Rough figures, taken from calculations and perturbed at random

With approximate HSE06, we obtain for a pair made of an As dopant on a N site and a Mn dopant on a Ga site in hexagonal gallium nitride a (0/-) defect level above the top of the valence band of 2.51 eV. With approximate HSE06, we obtain for C on O's site next to W on In's site in bixbyite In2O3 (space group Ia-3) (remark: C_O–W_In(+6) has rearranged away from the named sites; the host may rearrange around C_O–W_In(+6); C_O–W_In(+6) may not be converged; the host may rearrange around C_O(+4); a level of C_O–W_In may be missing) a complex binding energy (energy cost of separating the pair) for (C_O-W_In)⁶⁺ from C_O⁴⁺ + W_In³⁺ + e⁻ of -2.33 eV. With approximate HSE06, we obtain for a pair made of a Hf dopant on a Zr site and a Si dopant on a Zr site in monoclinic zirconia (space group P21/c) (remark: some electrons of Hf_Zr–Si_Zr(-2) may be the host's own; some electrons of Si_Zr(-2) may be the host's own) a complex binding energy (energy cost of separating the pair) for (Hf_Zr-Si_Zr)²⁻ from Hf_Zr⁰ + Si_Zr²⁻ of 0.54 eV. Calculations on interstitial Mn diffusion in zinc-blende ZnSe (space group F-43m) (q=+1, unpaired electrons: 4) with approximate HSE06 yield a migration barrier in all three dimensions of 1.13 eV. Calculations on a pair made of Zn at a substitutional site and a Co interstitial defect in diamond cubic silicon (space group Fd-3m) with approximate HSE06 yield a complex binding energy (energy cost of separating the pair) for (Zn_Si-Co_i)⁻ from Zn_Si²⁻ + Co_i⁺ of 1.5 eV. With approximate HSE06, we obtain for a pair made of a Zr dopant on a Si site and a Zr dopant on a Si site in low quartz (silica) a complex binding energy (energy cost of separating the pair) for (Zr_Si-Zr_Si)⁺ from Zr_Si⁰ + Zr_Si⁰ + h⁺ of 0.48 eV. Calculations on a pair made of a Ga dopant on a Ge site and a N dopant on an O site in rutile germanium dioxide with approximate HSE06 (remark: Ga_Ge–N_O(+3) has rearranged away from the named sites; the host may rearrange around N_O(+4)) yield a complex binding energy (energy cost of separating the pair) for (Ga_Ge-N_O)³⁺ from Ga_Ge⁻ + N_O⁴⁺ of 3 eV. Calculations on N on O's site next to interstitial H in rutile SnO2 (space group P42/mnm) with approximate HSE06 yield a complex binding energy (energy cost of separating the pair) for (N_O-H_i)²⁺ from N_O⁺ + H_i⁺ of 0.59 eV. With approximate HSE06, we obtain for Na on Mg's site next to interstitial H in MgO (space group Fm-3m) a complex binding energy (energy cost of separating the pair) for (Na_Mg-H_i)⁰ from Na_Mg⁻ + H_i⁺ of 0.52 eV. With approximate HSE06, we obtain for Ga on Si's site next to Ge on Si's site in 4H-SiC (space group P63mc) a complex binding energy (energy cost of separating the pair) for neutral defects of -0.29 eV. With approximate HSE06, we obtain for Be on Ga's site next to Li on Ga's site in β-Ga2O3 (space group C2/m) (remark: the host may rearrange around Be_Ga–Li_Ga(+2)) a complex binding energy (energy cost of separating the pair) for (Be_Ga-Li_Ga)²⁺ from Be_Ga⁺ + Li_Ga⁺ of 1 eV. Calculations on O vacancy in monoclinic HfO2 (space group P21/c) with approximate HSE06 yield a (+/0) defect level above the top of the valence band of 4.36 eV. Calculations on a pair made of a Ca dopant on a La site and the La vacancy in rhombohedral lanthanum aluminate with approximate HSE06 (remark: the host may rearrange around Ca_La–v_La(+1); a lower state of Ca_La–v_La(+1) may be missing; the host may rearrange around Ca_La–v_La(0)) yield a (+/0) defect level above the top of the valence band of 0.26 eV. With approximate HSE06, we obtain for an Ag dopant on a Zn site in wurtzite zinc oxide (space group P63mc) a (0/-) defect level above the top of the valence band of 1.24 eV. Calculations on a pair made of a Sc dopant on a Hf site and a Ta dopant on a Hf site in ordered Hf0.5Zr0.5O2 (space group Pc) (an ordered alloy) with approximate HSE06 (remark: some electrons of Sc_Hf–Ta_Hf(-4) may be the host's own; some electrons of Sc_Hf–Ta_Hf(-5) may be the host's own) yield a (4-/5-) defect level below the bottom of the conduction band of 0.21 eV. Calculations on a pair made of a C dopant on a N site and a Si dopant on an Al site in wurtzite aluminum nitride (space group P63mc) with approximate HSE06 yield a complex binding energy (energy cost of separating the pair) for (C_N-Si_Al)⁰ from C_N⁻ + Si_Al⁺ of 0.88 eV. With approximate HSE06, we obtain for a pair made of a Zn dopant on a Cu site and the O vacancy in cuprite cuprous oxide a complex binding energy (energy cost of separating the pair) for (Zn_Cu-V_O)⁺ from Zn_Cu⁺ + V_O⁰ of -0.03 eV. Calculations on Si vacancy in Si2N2O (space group Cmc21) with approximate HSE06 (remark: a lower state of v_Si(+1) may be missing; v_Si can rearrange into a lower defect) yield a (+/0) defect level above the top of the valence band of 1.13 eV. With approximate HSE06, we obtain for a pair made of a C dopant on a S site and a N dopant on a S site in 2H-tungsten disulfide (space group P63/mmc) (remark: C_S–N_S(-2) has its parts in two layers) a complex binding energy (energy cost of separating the pair) for Fermi energy at the conduction band edge of -0.2 eV. With approximate r2SCAN, we obtain for Ar migration by the interstitial mechanism in CdTe (space group F-43m) (zinc-blende, charge 0) a migration barrier in all three dimensions of 0.9 eV. With approximate HSE06, we obtain for a pair made of a F dopant on an O site and the Ti vacancy in tetragonal strontium titanate (space group I4/mcm) (remark: sensitive to the host's soft mode; the perfect host can distort, which the reference lacks; the host may rearrange around F_O–v_Ti(+1); F_O–v_Ti can rearrange into a lower defect; the host may rearrange around v_Ti(0); v_Ti can rearrange into a lower defect) a complex binding energy (energy cost of separating the pair) for Fermi level at the host's own trapped hole's level of -0.11 eV. With approximate HSE06, we obtain for the C–vacancy pair moving on the O sublattice in zircon-type ZrSiO4 (space group I41/amd) (q=0) (remark: In r2SCAN a form with the empty site further from the guest, or the host further rearranged, lies up to 0.8 eV below the lowest compact form) an E_m along [1 0 0] of 2.07 eV. Calculations on a pair made of a Si dopant on a La site and the O self-interstitial in hexagonal lanthanum oxide (space group P-3m1) with approximate HSE06 yield a complex binding energy (energy cost of separating the pair) for (Si_La-O_i)⁻ from Si_La⁺ + O_i²⁻ of 1.25 eV. With approximate HSE06, we obtain for N on Te's site next to a vacancy of Zn in ZnTe (space group F-43m) (remark: N_Te–v_Zn can rearrange into a lower defect) a complex binding energy (energy cost of separating the pair) for (N_Te-V_Zn)³⁻ from N_Te⁻ + V_Zn²⁻ of -0.91 eV.